ML-r²SCAN predicts that glassy Fe–Si–B (66 at.% Fe, 11 at.% Si and 23 at.% B) (remark: a learned potential made the glass) has a per-atom formation energy of -0.05 eV/atom.

ML-r2SCAN+rVV10 gives PbS (111)/MnPt (110), fit 3 (remark: this method failed a lab check) a work of separation of 1.31 J m-2.

ML-r²SCAN gives LaIn9Ge3 (space group C2/m) a plasma frequency of 5.06 eV.

ML-r2SCAN+rVV10 with HSE06 band edges gives LaTe (100) deposited on rhombohedral GeTe (112̄0) (remark: this method failed a lab check) a Schottky barrier Φn of 0.32 eV.